| crystal | space group | theory | reflectance (650 nm) [%] |
|---|---|---|---|
| MgPd5Cu | No. 123 | ML-r²SCAN | 61 |
| ZrIn2Y | P-1 | ML-r²SCAN | 50 |
| La4Au | I4/m | ML-r²SCAN | 67 |
| Y2S2Al | No. 71 | ML-r²SCAN | 47 |
| La3RhZn2 | No. 65 | ML-r²SCAN | 56 |
| La6Si4Sb3As8Pd9 | Pmm2 | ML-r²SCAN | 48 |
| AlGa2Hg2Mo | No. 156 | ML-r²SCAN | 53 |
| Ni6Zn2Al | No. 189 | ML-r²SCAN | 64 |